Neural-network predictions for materials that may not exist (not simulated directly)

formula	space group	case	method	remark	result
Sn₂Au₆Ge	P6̄2m	-	ML-r2SCAN	-	G 14 GPa
silicon carbide (111)B [F4̄3m] covered by yttrium chromite (001)	-	-	ML-r²SCAN+rVV10	this method failed a lab check	ideal work of separation (W_sep) 3.1 J m⁻²
RuSc	Pm3̄m	(110) surface	ML-r2SCAN	-	work function 4.1 eV
YBi2WO8	Cmmm	(130) surface	an ML model of the study of adsorption in HSE06 (starting from r²SCAN's structures)	-	energy of hydrogen adsorption with the Heyd–Scuseria–Ernzerhof (HSE06) functional -1.7 eV
Sr3CdTa2O9	C2	Ta and Cd on each other's sites, charge: 0	ML-r2SCAN	-	total energy change on exchanging the positions of two nearby atoms 1.1 eV
Na4CeY3S8	R-3m	(0001) surface, from the bulk band edges	ML-HSE06	-	ionization energy 3.2 eV
Ba solute in Ta at 650 K	-	-	ML-r2SCAN	-	grain-boundary segregation free energy ΔG_seg -1.7 eV
In₃Te₄	I4̄3m	(100) surface	ML-RPBE	-	DFT-RPBE CH₃ adsorption energy 1.1 eV
AlGaN₂(100) [wurtzite (11-20)]/tetragonal barium titanate (110) junction	-	-	ML-r²SCAN+rVV10 with HSE06 band edges	-	ΔE_v (AlGaN₂ relative to BaTiO₃) 1.7 eV
amorphous Ti16Te4Ga80	-	-	ML-r²SCAN+rVV10	a learned potential made the glass	formation energy per atom -0.1 eV atom⁻¹
amorphous Zr₀.₃₅Hf₀.₃₁Ta₀.₂Nb₀.₁₄O₂.₁₇	-	-	ML-r²SCAN with HSE06's shift	a learned potential made the glass; this method failed a lab check	predicted Tauc band gap 4.5 eV
RhSn/silicon(110) interface	-	-	ML-r2SCAN	-	interfacial energy σ 0.1 J m⁻²
InAuS₂	Ibam	-	ML-r²SCAN+rVV10	-	average electron effective mass 0.4 m0
amorphous S₀.₇Sb₀.₂V₀.₁	-	-	an ML model of a learned potential	-	volumetric mass density 3.4 g/cm3
amorphous Ga52Si33Hf15 oxide	-	-	ML-r²SCAN+rVV10	a learned potential made the glass	modulus of elasticity in tension 92 GPa
amorphous Hf₀.₄₉Sr₀.₃₈Ti₀.₀₉Al₀.₀₄O₁.₆	-	-	ML-r²SCAN+rVV10	a learned potential made the glass	volumetric mass density 6.7 g/cm3